Predictions of a model fitted to DFT

| compound | space group | method | hole mass [m₀] |
|---|---|---|---|
| CrO<sub>2</sub>Cl<sub>2</sub> | I4/mcm, #140 | ML-r2SCAN+rVV10 | 5 |
| Bi<sub>2</sub>ScO<sub>4</sub>I | P4/mmm, #123 | ML-r2SCAN+rVV10 | 0.7 |
| Cs<sub>4</sub>RuAuO<sub>8</sub> | I4/m, #87 | ML-r2SCAN meta-GGA | 17 |
| Rb<sub>2</sub>Rh<sub>2</sub>F<sub>7</sub> | P-1, #2 | ML-r2SCAN meta-GGA | 12 |